* BaLa4NiO9 (space group I-4): ML-r2SCAN mean linear thermal expansion at 300 K 11.3 ppm/K
* CsTlSiS₃ (space group P1̄): ML-r2SCAN+rVV10 bulk modulus 17.2 GPa
* Ca₃MnZn₂P₄ (space group P1), Zn self-interstitial (Znᵢ): ML-HSE06 (remark: further charges may be stable) transition level above valence band (+1/0) 0.91 eV
* interface of In₀.₃₁₂₅Al₀.₆₈₇₅As₀.₅₆₂₅P₀.₄₃₇₅ with Al₀.₀₆₂₅Ga₀.₉₃₇₅As₀.₆₈₇₅P₀.₃₁₂₅, pseudomorphic on GaAs(001): ML-HSE06 with spin–orbit coupling (remark: this method failed a lab check) electron barrier from the first layer into the second 0.04 eV